Estimates, from a fitted model

# ML-estimated Debye temperature θ_D [K]; ML-estimated highest zone-center phonon frequency [cm⁻¹]; ML-estimated heat of formation [eV per atom]; ML-estimated temperature of fusion [kelvin]; ML-estimated thermal conductivity [W/(m K)]
TaNbAg is 270 220 0.07 1830 34
AlTe is 199 410 -0.52 1198 7.9
Fe<sub>2</sub>GePt is 268 230 -0.24 1371 16
YIn<sub>4</sub>Si<sub>2</sub>Ru is 273 340 -0.41 1249 15
As<sub>0.98</sub>Sb<sub>0.02</sub>S is 172 380 -0.16 593 1.4
BRhP is 434 710 -0.49 1499 16
Cu2SmSi2 is 422 430 -0.60 1737 49
intermetallic TaRhSn is 310 220 -0.51 1896 9